# Properties predicted by machine learning for possibly hypothetical materials

CoAu₂Zn₅ (I4/mmm, no. 139) by ML-DFT-r2SCAN → ħω_p 5.02 eV
Ba2Ca8Zn6Pd7C (Imm2) by ML-DFT-r2SCAN → ħω_p 2.72 eV
Sc₂FeV₄RhB₂ (P4/mbm, no. 127) by ML-DFT-r2SCAN → ħω_p 2.39 eV
GdTa₃FeSn (P6/mmm, no. 191) by ML-DFT-r2SCAN → ħω_p 3.00 eV
CaFeGa3 (Pm-3m) by ML-DFT-r2SCAN → ħω_p 2.16 eV
Si₇SbRu₇Rh₄ (Pnma, no. 62) by ML-DFT-r2SCAN → ħω_p 2.94 eV
NbPdCu (Pnnm) by ML-DFT-r2SCAN → ħω_p 5.59 eV
LaIrSnF (P4/nmm, no. 129) by ML-DFT-r2SCAN → ħω_p 2.85 eV
TiZrNb (P1̄, no. 2) by ML-DFT-r2SCAN → ħω_p 3.20 eV
Sc₅In₆Ag₃Au₄ (C2/m, no. 12) by ML-DFT-r2SCAN → ħω_p 3.21 eV
TbTiSi (P4/nmm, no. 129) by ML-DFT-r2SCAN → ħω_p 2.59 eV
CoNi₂ (Pnma, no. 62) by ML-DFT-r2SCAN → ħω_p 6.12 eV
Y₄Al₂Zn₂Sn₂C₂N (R3m, no. 160) by ML-DFT-r2SCAN → ħω_p 3.20 eV
Na₄Sr₁₂Li₂La₆Ni₃ (P4₂/mmc, no. 131) by ML-DFT-r2SCAN → ħω_p 1.54 eV
Ir2PdAl3 (P4/mmm) by ML-DFT-r2SCAN → ħω_p 5.11 eV
K2Ca4Ce2Sb2O5 (P4/nmm) by ML-DFT-r2SCAN → ħω_p 0.92 eV
La₄Zn₅P (Pmmn, no. 59) by ML-DFT-r2SCAN → ħω_p 2.36 eV
YRu₂Pd (R3̄m, no. 166) by ML-DFT-r2SCAN → ħω_p 3.46 eV
Al2V3C4 (C2/m) by ML-DFT-r2SCAN → ħω_p 2.92 eV
Sc₂InB₃ (P3̄m1, no. 164) by ML-DFT-r2SCAN → ħω_p 4.23 eV
La₃Mg₂Pt₃In (Amm2, no. 38) by ML-DFT-r2SCAN → ħω_p 3.25 eV
ZrPdZn₁₄ (Amm2, no. 38) by ML-DFT-r2SCAN → ħω_p 4.45 eV
Y₂Co₂Sb (Immm, no. 71) by ML-DFT-r2SCAN → ħω_p 2.52 eV
YNi₂Au₃ (Pca2₁, no. 29) by ML-DFT-r2SCAN → ħω_p 3.30 eV